film of SrGa4O7(100) [C2/c] on Mg2Si(110) [Fm-3m]; ML-r²SCAN+rVV10 with HSE06 band edges; barrier height for holes going from SrGa4O7 to Mg2Si: -3.52 eV